| compound | space group | system | functional | remark | result |
|---|---|---|---|---|---|
| Y0.5La0.5ScO3/SrTi0.5Hf0.5O3 heterojunction, pseudomorphic on BaSn0.25Ti0.75O3(001) | - | - | an ML model of a dielectric-dependent hybrid + spin-orbit coupling | this method failed a lab check | hole barrier from the first layer into the second 0.16 eV |
| LaH2 (111)/MnF2 (110) contact | - | - | ML-r2SCAN+rVV10 with HSE06 band edges | this method failed a lab check | electron barrier 1.25 eV |
| rhombohedral HgW2Te4 | #166 | - | ML-r2SCAN+rVV10 | - | predicted band gap 0.92 eV |
| rock salt-type LiF (001)–Cu (001) interface | - | - | ML-r2SCAN+rVV10 | this method failed a lab check | work of separation 0.37 J/m² |
| amorphous Ti61B20P9Al10 | - | - | ML-r²SCAN | a learned potential made the glass | density 4.31 g/cm³ |
| (La,Be)Ox-inserted amorphous SiO2/HfO2 (inserted cations: 75% La, 25% Be) | - | - | ML-r²SCAN | a learned potential made the glass; this method failed a lab check; the HfO2 is largely crystalline | threshold shift -0.515 V |
| P63/m Si3N4(0001) on P21/m PbTi3O7(001) | - | - | ML-r2SCAN+rVV10 with HSE06 band edges | - | valence offset (film less substrate) 1.14 eV |
| triclinic BaInSbP | #2 | - | ML-HSE06 with spin-orbit coupling where it matters, averaged at 300 K | - | mean hole mass in HSE06 0.41 mₑ |
| CsVOI4 | C2 | - | ML-r2SCAN+rVV10 | - | electron effective mass 2.8 m_e |
| I4/mmm TiAl3(112) on P63mc AlN(10-10) | - | - | ML-r2SCAN+rVV10 with HSE06 band edges | this method failed a lab check | electron barrier 2.55 eV |
| bilayer Nb2PTe2 | - | - | ML-r2SCAN+rVV10 | this method failed a lab check | work of separation 0.386 J/m² |
| monoclinic La2NiO5 | #8 | neutral missing Ni atom, in the nickel-rich limit | ML-r2SCAN+U | - | formation energy 4.23 eV |
| orthorhombic Pt2Cu(010) | #62 | - | ML-r²SCAN | - | work function 5.31 eV |
| orthorhombic CsPtO2 | #63 | - | ML-r²SCAN | - | mean linear thermal expansion at 300 K 20.1 ppm/K |
| triclinic Sn3MnO4(PO4)2 | #1 | - | ML-r²SCAN | - | bulk modulus 92 GPa |
| PtSn4 on AlGaN2(000-1) | - | - | ML-r2SCAN with HSE06 band edges | this method failed a lab check | electron barrier 2.26 eV |
| triclinic MnW2O5(SeO3)2 | #2 | - | ML-r2SCAN+rVV10 | - | hole mass 8.5 m_e |
| monoclinic C17H14N4S(10-1) | #4 | - | ML-r2SCAN+rVV10 | - | ionization potential 5.05 eV |
| triclinic BiW2Se3SBr2Cl | #1 | Se-site As | an ML model of the study of a defect (r2SCAN+rVV10, against HSE06's band edges) | further charges may be stable | defect's formation energy in mid-gap, under the growth that favours it 0.44 eV |
| tetragonal Mg3BeS4(102) | #121 | from the bulk band edges | ML-HSE | - | ionization potential 7.11 eV |
| amorphous Ge28Si15Se42Te15 | - | - | ML-r2SCAN+D3 | a learned potential made the glass | predicted gap without tail states 1.52 eV |
| orthorhombic Ta5WFe6 | #22 | - | ML-r²SCAN | - | predicted band gap 0.00 eV |
| orthorhombic ZrNbCrW | #47 | - | ML-r²SCAN | - | bulk modulus 154 GPa |
| monoclinic YCr2ZrO6 | #4 | - | ML-r2SCAN, quasi-harmonic to first order | - | mean linear thermal expansion at 300 K by r2SCAN 7.4 10⁻⁶/K |
| AgMg(110) on Sr-ended SrVO3(001) (cubic perovskite structure) | - | - | ML-r2SCAN+rVV10 | this method failed a lab check | work of separation 0.88 J/m² |
| tetragonal CePd2Ga2(101) | #129 | - | ML-r²SCAN | - | surface energy 1.28 J/m2 |
| amorphous Hf47Ta29N24 oxide | - | - | ML-r2SCAN+rVV10 | a learned potential made the glass | Young's modulus 108 GPa |
| CdTe | F-43m | Cd migration by the vacancy mechanism, charge: 2, path: the easiest | ML-r2SCAN on a learned potential's paths | - | migration barrier 0.94 eV |
| monolayer PdS2 on V(110) | - | - | ML-r2SCAN+rVV10 | - | unrelaxed work of separation 6.38 J/m² |
| GeClF | P1 | - | ML-r2SCAN+rVV10 | - | electron effective mass 1.02 m_e |
| Ru-ended caesium chloride-type RuSi (111)–Rh (001) interface | - | - | ML-r2SCAN+rVV10 | this method failed a lab check | work of separation 4.62 J/m² |
| hexagonal Au6ZnAl(11-22) | #191 | - | ML-r²SCAN | - | adsorption energy of O by r2SCAN -0.04 eV |